ML-r2SCAN+rVV10 with HSE06 band edges gives the Sb(0001)/LaOBr(001) interface a Schottky barrier Φn of 1.75 eV.
ML-r2SCAN+rVV10 with HSE06 band edges gives Ir(111) on LaGaO3(120) (orthorhombic perovskite structure) a Schottky barrier Φn of 2.86 eV.
ML-r2SCAN+rVV10 with HSE06 band edges predicts that the Ni(111)/NaF(001) interface has a Schottky barrier Φn of 4.02 eV.
ML-r2SCAN+rVV10 with HSE06 band edges gives the Mo(110)/ThO2(111) interface a Schottky barrier Φn of 1.90 eV.
ML-r2SCAN+rVV10 with HSE06 band edges predicts that NiAl(110) on WO3(−101) (monoclinic tungsten trioxide structure) has a Schottky barrier Φn of -0.09 eV.
ML-r2SCAN+rVV10 with HSE06 band edges predicts that the Cd(0001)/LaInO3(100) interface has a Schottky barrier Φn of 1.29 eV.
ML-r2SCAN+rVV10 with HSE06 band edges gives the Ba(110)/SrF2(111) interface a Schottky barrier Φn of 1.20 eV.
ML-r2SCAN+rVV10 with HSE06 band edges gives Sr(111) on AlN(11−20) (wurtzite structure) a Schottky barrier Φn of 2.31 eV.
ML-r2SCAN+rVV10 with HSE06 band edges gives Fe(110) on KTaO3(110) (cubic perovskite structure) a Schottky barrier Φn of -0.33 eV.
ML-r2SCAN+rVV10 with HSE06 band edges predicts that Au(111) on BaF2(110) (fluorite structure) has a Schottky barrier Φn of 5.11 eV.
ML-r2SCAN+rVV10 with HSE06 band edges gives the Ag(111)/Ca-terminated CaZrO3(010) interface a Schottky barrier Φn of 2.54 eV.
ML-r2SCAN+rVV10 with HSE06 band edges predicts that the AgMg(110)/corundum-type Al2O3(01−12) interface has a Schottky barrier Φn of 3.39 eV.
ML-r2SCAN+rVV10 with HSE06 band edges gives the Pt(001)/LaAlO3(10−14) interface a Schottky barrier Φn of 2.37 eV.
ML-r2SCAN+rVV10 with HSE06 band edges predicts that the Ni(111)/Y2O3(110) interface has a Schottky barrier Φn of 2.45 eV.
ML-r2SCAN+rVV10 with HSE06 band edges gives Re(0001) on SrF2(111) (fluorite structure) a Schottky barrier Φn of 3.38 eV.
ML-r2SCAN+rVV10 with HSE06 band edges predicts that CuZn(110) on TiO2(100) (rutile structure) has a Schottky barrier Φn of 0.29 eV.
ML-r2SCAN+rVV10 with HSE06 band edges gives the CuZn(110)/ZnWO4(010) interface a Schottky barrier Φn of 0.66 eV.
ML-r2SCAN+rVV10 with HSE06 band edges predicts that the Sn(100)/PbO(001) interface has a Schottky barrier Φn of 1.00 eV.
ML-r2SCAN+rVV10 with HSE06 band edges predicts that Rh(111) on YAlO3(001) (orthorhombic perovskite structure) has a Schottky barrier Φn of 3.87 eV.
ML-r2SCAN+rVV10 with HSE06 band edges predicts that the Pt(001)/LaGaO3(120) interface has a Schottky barrier Φn of 3.07 eV.
ML-r2SCAN+rVV10 with HSE06 band edges predicts that the Os(0001)/CaCO3(10−14) interface has a Schottky barrier Φn of 3.86 eV.
ML-r2SCAN+rVV10 with HSE06 band edges gives the Sb(0001)/Hf-terminated SrHfO3(101) interface a Schottky barrier Φn of 3.44 eV.
ML-r2SCAN+rVV10 with HSE06 band edges gives the Cu(111)/Y2Si2O7(110) interface a Schottky barrier Φn of 2.59 eV.
ML-r2SCAN+rVV10 with HSE06 band edges gives the Sr(111)/Na2O(110) interface a Schottky barrier Φn of 0.08 eV.